Formula & Space group & Case & Method & Remark & Result \\
\hline
W2B on Si(001), with segregated Al & - & - & ML-r²SCAN with HSE06 band edges & this method failed a lab check & n-SBH 0.50 eV \\
β-In0.5Ga1.5O3/β-Al0.75In0.25GaO3 on β-Al0.25In0.5Ga1.25O3(001) & - & - & an ML model of a dielectric-dependent hybrid with spin–orbit coupling & this method failed a lab check & valence band offset of β-In$_{0.5}$Ga$_{1.5}$O$_3$ with respect to β-Al$_{0.75}$In$_{0.25}$GaO$_3$ 0.06 eV \\
SrMgSi$_2$Sn$_2$O$_{10}$ & F222, orthorhombic & - & ML-r2SCAN & - & m$_h$* 4.9 m_e \\
Al2SbAs & I-42d & interstitial Cl, in the growth that favours it most & ML-r²SCAN+rVV10 with HSE06 band edges & further charges may be stable & formation energy with the Fermi level at midgap 2.98 eV \\
C$_{14}$H$_{14}$MnN$_{10}$ & P$\bar{1}$, triclinic & - & ML-r²SCAN+rVV10 & - & conduction-band effective mass 8.0 m_e \\
film of Cd(0001) on TiO2-ended SrTiO$_3$(001) (cubic perovskite structure) & - & - & ML-r²SCAN+rVV10 with HSE06 band edges & - & n-SBH 0.18 eV \\
LiAgZnGeS4 & P-1 & - & ML-HSE06 with spin-orbit coupling & - & estimated energy band gap 2.98 eV \\
CdAlCl$_4$ (2L) & - & - & ML-r²SCAN+rVV10 & this method failed a lab check & work of adhesion 0.165 J/m^2 \\
ThS$_2$Br$_2$ (2L) & - & - & ML-r²SCAN+rVV10 & this method failed a lab check & work of adhesion 0.210 J/m^2 \\
BeRh$_2$Se$_4$ & Fd$\bar{3}$m, cubic & Se vacancy & ML-r²SCAN with HSE06 band edges & further charges may be stable & trap level E$_t$ − E$_v$ (+1/0) 0.60 eV \\
Mo2S3 on AlP(110) & - & - & ML-r2SCAN & - & interfacial energy 0.79 J/m^2 \\
C$_5$H$_5$CuIN$_3$O & C2/c, monoclinic & - & ML-r2SCAN & - & m$_h$* 5.2 m_e \\
amorphous Te$_{39}$As$_{37}$Sb$_{12}$Sn$_{12}$ & - & - & ML-r²SCAN+rVV10 & a learned potential made the glass & Young's modulus of elasticity 24.8 GPa \\
RbScS$_2$ & R$\bar{3}$m, rhombohedral & - & ML-r²SCAN+rVV10 & - & conduction-band effective mass 0.67 m_e \\
Ti4Mo3Co & R-3m & - & ML-r2SCAN & - & estimated energy band gap 0.00 eV \\
SrMgCrSeO8 & P21 & - & ML-r2SCAN & - & K$_0$ 67 GPa \\
Lu3Tl on amorphous ZrO2 with 7 O/nm² between them & - & - & ML-r2SCAN & a learned potential made the glass; this method failed a lab check & Φ$_m$,eff 3.50 eV \\
Cu2ZnSnS4 & I-4 & Li on Zn's site & ML-r²SCAN with HSE06 band edges & further charges may be stable & trap level E$_t$ − E$_v$ (0/−1) 0.04 eV \\
Al$_6$MoO$_{12}$ & R$\bar{3}$, rhombohedral & - & ML-r2SCAN & - & G 128 GPa \\
CaIr$_3$Ge$_2$ & P6/mmm, hexagonal & - & ML-r2SCAN & - & plasma frequency 5.54 eV \\
CsBC2F8 & P21/m & F vacancy & ML-HSE06 & further charges may be stable & trap level E$_t$ − E$_v$ (0/−1) 6.80 eV \\
La$_{15}$Co$_{15}$Tc$_7$Ru$_2$ & Fmmm, orthorhombic & - & ML-r2SCAN & - & G 20.5 GPa \\
Fr$_2$PbO$_2$ & P$\bar{1}$, triclinic & - & ML-r2SCAN & - & isotopically pure average lattice thermal conductivity at 300 K (r2SCAN, BTE) 0.63 W m-1 K-1 \\
Ti$_2$Pd$_3$–GaN(0001) interface & - & - & ML-r²SCAN with HSE06 band edges & this method failed a lab check & n-SBH 0.58 eV \\